Neural-network predictions

Within ML-r2SCAN, the W–Ca exchange defect in Ca₂W₃O₈ (calcium tungsten oxide) in #8 (charge: 0) is found to have a defect formation energy E_form of a closely spaced antisite pair of 3.55 eV.